Task: estimate the ML-r2SCAN meta-GGA result for cubic BaMgGe (space group P2$_1$3, no. 198).
Answer: second-order elastic constant C$_{11}$ 64 GPa

Q: What does ML-r2SCAN meta-GGA give for BaAgC (space group P-3m1)?
A: The second-order elastic constant C$_{11}$ is 91 GPa.

Q: What does ML-r2SCAN meta-GGA give for tetragonal Hf$_{12}$Sn$_4$Au$_3$ (space group P4/mmm, no. 123)?
A: The second-order elastic constant C$_{11}$ is 205 GPa.

Task: estimate the ML-r2SCAN+rVV10 result for cubic K$_3$N (space group Pm-3m, no. 221).
Answer: second-order elastic constant C$_{11}$ 29 GPa

Task: estimate the ML-r2SCAN+U result for RaMo3(BO3)4 (space group Cc).
Answer: second-order elastic constant C$_{11}$ 234 GPa

Task: estimate the ML-r2SCAN meta-GGA result for BaSrMoPt10W3 (space group P-4m2).
Answer: second-order elastic constant C$_{11}$ 308 GPa

Q: What does ML-r2SCAN meta-GGA give for monoclinic RaCaCuO$_3$ (space group C2/m, no. 12)?
A: The second-order elastic constant C$_{11}$ is 189 GPa.

Task: estimate the ML-r2SCAN meta-GGA result for Y2Ni2Zn (space group Immm).
Answer: second-order elastic constant C$_{11}$ 150 GPa

Q: What does ML-r2SCAN meta-GGA give for SrGa2Zn3 (space group P-3m1)?
A: The second-order elastic constant C$_{11}$ is 102 GPa.

Q: What does ML-r2SCAN+rVV10 give for monoclinic Pd$_2$LaYSe$_4$ (space group P2/m, no. 10)?
A: The second-order elastic constant C$_{11}$ is 104 GPa.

Task: estimate the ML-r2SCAN meta-GGA result for hexagonal Ag$_2$TiF$_6$ (space group P6$_3$mc, no. 186).
Answer: second-order elastic constant C$_{11}$ 69 GPa

Q: What does ML-r2SCAN+rVV10 give for hexagonal Sr$_4$TiSb$_2$P$_2$ (space group P6$_3$, no. 173)?
A: The second-order elastic constant C$_{11}$ is 69 GPa.

Q: What does ML-r2SCAN meta-GGA give for orthorhombic Ca$_2$Y$_3$BiO$_8$ (space group Pmc2$_1$, no. 26)?
A: The second-order elastic constant C$_{11}$ is 210 GPa.

Task: estimate the ML-r2SCAN meta-GGA result for orthorhombic CuO$_3$ (space group Imm2, no. 44).
Answer: second-order elastic constant C$_{11}$ 151 GPa

Q: What does ML-r2SCAN meta-GGA give for orthorhombic Mg$_8$Cu$_8$Ge$_3$Au$_9$ (space group Cmcm, no. 63)?
A: The second-order elastic constant C$_{11}$ is 153 GPa.

Task: estimate the ML-r2SCAN meta-GGA result for orthorhombic NaAlP$_2$S$_6$ (space group Fdd2, no. 43).
Answer: second-order elastic constant C$_{11}$ 47 GPa